Surrogate-model predictions

Calculations on Ti migration by the interstitial mechanism in SnO2 in P42/mnm (rutile, charge +1) with estimated r2SCAN yield a migration barrier of 1.01 eV. With ML-estimated HSE06, we obtain for Br interstitial migration in zinc-blende BN (singly positive) a migration barrier of 2.71 eV. With ML-predicted r2SCAN, we obtain for vacancy-mediated N diffusion on the O sublattice in tetragonal ZrO2 (singly positive) a migration barrier of 1.13 eV. Calculations on C interstitial migration in zinc-blende CdTe (net charge 0) with ML-HSE06 yield a migration barrier of 0.85 eV. Calculations on Si interstitial migration in zinc-blende ZnTe (net charge 0) with estimated HSE06 yield a migration barrier of 0.52 eV. Calculations on vacancy-mediated Sr diffusion on the Zn sublattice in wurtzite ZnO (doubly negative) with ML-estimated r2SCAN yield a migration barrier of 1.48 eV. Calculations on Cr interstitial migration in wurtzite GaN (singly positive) with ML-r2SCAN yield a migration barrier of 1.42 eV. Calculations on Ge migration by the interstitial mechanism in YF3 in Pnma (orthorhombic, charge 0) with ML-r2SCAN yield a migration barrier of 0.63 eV.